These calculated values have been blurred a little, so none is exact.

For Ti in Pt at 500 K, the segregation energy at the deepest site expected from approximate r2SCAN is 0.12 eV.
Turning to B for Si in plane 4 (site 4, with 4 Si as neighbours) at a contact of amorphous Ti0.33Si0.67 on Si, sample 4, the approximate r²SCAN (Ansatz, unrelaxed) shift of the electron barrier amounts to 0.94 eV.
Using approximate r2SCAN, we find that the top of the highest hop in which the guest moves for Sn migration by the vacancy mechanism in Sc2O3 (Ia-3, bixbyite, on Sc's site, paired with a vacancy of Sc, charge -2) is about 2.84 eV.
The approximate r²SCAN with HSE06 band edges number for the hole barrier of a TaRu contact on α-Ga2O3 (0001) (remark: this method failed its lab check) is 4.1 eV.
Checked the approximate r2SCAN segregation energy (from the interior of Al0.5Ga0.5As) for Te replacing As at the interface between Al0.5Ga0.5As and the GaAs(001) substrate (1.56×10¹⁴/cm²) and got about -0.1 eV.
The segregation energy per defect for a Σ3(111) boundary in molybdenum containing an interstitial sulfur impurity at site 1, according to approximate r²SCAN (Ansatz, on a learned potential's structure, grain ang: 18, mesh ang: 32, relaxed ang: 11), is about -1.95 eV.
Note that the approximate r²SCAN+rVV10 with HSE06 band edges conduction offset (film less substrate) for Imma BaPbO3(121) on R-3 Ba2BiSbO6(11-20) is -2.85 eV.
Using approximate r2SCAN, we find that the segregation energy (from the interior of Si) for a substitutional Mg impurity (Ge or Si site) at the Ge-on-Si(111) interface (1.95×10¹⁴/cm²) is -0.95 eV.
[approximate r2SCAN] The binding energy (positive if they attract) (Ge_Si(0) + v_N(0) → Ge_Si–v_N(0)) for Ge on Si's site next to a vacancy of N in beta-Si3N4 (P63/m) is 1.31 eV.
